Surrogate-model predictions

hexagonal NbN(10-10)/monoclinic CuNbO3(021) interface; estimated r2SCAN+rVV10 (remark: this method failed a lab check: work of separation); work of separation per unit area: 1.15 J/m2
antiperovskite Ti3AlN(100)/defect chalcopyrite ZnIn2Te4(001) interface; estimated r2SCAN+rVV10 (remark: this method failed a lab check: work of separation); work of separation per unit area: 1.86 J/m2
hexagonal HfB2(10-11)/cubic LaP(100) interface; estimated r2SCAN+rVV10 (remark: this method failed a lab check: work of separation); work of separation per unit area: 1.87 J/m2
I4/mmm TiGa3(112) on I41/amd TiO2(112); estimated r2SCAN+rVV10 (remark: this method failed a lab check: work of separation); work of separation per unit area: 1.2 J/m2
hexagonal Ti(0001)/fcc Ag(100) interface; estimated r2SCAN+rVV10; work of separation per unit area: 3.14 J/m2
L21 Co2FeAl(110)/tetragonal TaAs(001) interface; estimated r2SCAN+rVV10; work of separation per unit area: 4.6 J/m2
CsCl-type YbIn(110)/orthorhombic V6Si5(011) interface; estimated r2SCAN+rVV10; work of separation per unit area: 2.26 J/m2
Pnma NdScO3(100) on R-3 CaSnO3(10-14); estimated r2SCAN+rVV10; work of separation per unit area: 2.26 J/m2
β-Mn-type Mo3Al2C(100)/SiO2(001) [P41212] interface; estimated r2SCAN+rVV10 (remark: this method failed a lab check: work of separation); work of separation per unit area: 2.52 J/m2
hexagonal YB2(10-10)/L12 Ni3Si(111) interface; estimated r2SCAN+rVV10; work of separation per unit area: 4.51 J/m2
tetragonal Hf5Te4(100)/orthorhombic InGaN2(100) [wurtzite (11-20)] interface; estimated r2SCAN+rVV10 (remark: this method failed a lab check: work of separation); work of separation per unit area: 0.65 J/m2
C15 YRh2(100)/cubic Cs2TeBr6(100) interface; estimated r2SCAN+rVV10 (remark: this method failed a lab check: work of separation); work of separation per unit area: 0.61 J/m2
fcc Pb(111)/fcc Rh(111) interface; estimated r2SCAN+rVV10; work of separation per unit area: 2.83 J/m2
A15 Nb3Te(111)/bcc Ta(111) interface; estimated r2SCAN+rVV10; work of separation per unit area: 4.35 J/m2
cubic Fe(100)/cubic SiGe(110) interface; estimated r2SCAN+rVV10 (remark: this method failed a lab check: work of separation); work of separation per unit area: 3.57 J/m2
tetragonal VNi3(112)/cubic ScS(100) interface; estimated r2SCAN+rVV10; work of separation per unit area: 2.2 J/m2